# Estimates from a network trained on simulations for materials that may not exist (not simulated directly)

When Na3Y8B18 (P-6m2, #187) is calculated with ML-r2SCAN+rVV10, the enthalpy of formation is -0.55 eV per atom. When Pd4Ag3Hg (C2/m, #12) is calculated with ML-r2SCAN, the enthalpy of formation is -0.12 eV per atom. When CsBiSe2 (C2/c, #15) is calculated with ML-r2SCAN+rVV10, the enthalpy of formation is -0.86 eV per atom. When Sr7Bi8Te4Pt4 (Pm, #6) is calculated with ML-r2SCAN+rVV10, the enthalpy of formation is -0.97 eV per atom. When PtO(TeO4) (P-1) is calculated with ML-r2SCAN+rVV10, the enthalpy of formation is -0.75 eV per atom. We ran ML-r2SCAN on Pd5AgBi2 (I4/mmm, #139) and found that its enthalpy of formation is -0.16 eV per atom. When AgNO2 (C2, #5) is calculated with ML-r2SCAN+U, the enthalpy of formation is -0.25 eV per atom. When CaDySc2Al2Ir6 (R3m) is calculated with ML-r2SCAN, the enthalpy of formation is -0.94 eV per atom.